Output of a DFT surrogate for possibly hypothetical materials (not simulated directly):

formula	symmetry	functional	formation energy per atom [eV/atom]
MnAl2MoC3	P-6m2	ML-DFT (r2SCAN)	-0.03
Sc3Pt2Si3	Cmcm	ML-DFT (r2SCAN)	-1.14
Ba1 Mg2 Mn1 N4	Pmn2_1	ML-DFT (r2SCAN)	-0.75
B1 Mn4 Sc1 Si1 Th1	Cmc2_1	ML-DFT (r2SCAN)	-0.36